crystal & symmetry & case & theory & remark & donor level (+/0) above E_v [eV] \\
\hline
AgCu2AsS4 & I-42m & Ho on Ag's site & ML-HSE06 & further charges may be stable; 4f levels left out & 0.8 \\
ScErSe₃ & C2/m & Se monovacancy & ML-r²SCAN+rVV10 with HSE06 band edges & further charges may be stable; 4f levels left out & 1.4 \\
WBeO₄ & I-4 & Sc-on-Be substitution & ML-r²SCAN with HSE06 band edges & further charges may be stable & 4.7 \\
ordered Zn₃SbAs₀.₅P₀.₅ & P2₁/c & Er-on-Zn substitution & ML-HSE06 & further charges may be stable; 4f levels left out & 0.6 \\
ordered SrMgGe₀.₅Si₀.₅ & P4mm & La-on-Sr substitution & ML-r²SCAN with HSE06 band edges & further charges may be stable & 0.5 \\
CdP₂ & I4₁22 & O-on-P substitution & ML-HSE06 & further charges may be stable & 1.3 \\
Mn3V4Cu4O18 & R3m & V on Cu's site & ML-r²SCAN with HSE06 band edges & further charges may be stable & 1.5 \\
ordered Hg₀.₂₅Zn₀.₇₅Te & P-4m2 & Zn self-interstitial & ML-HSE06 & further charges may be stable & 1.1 \\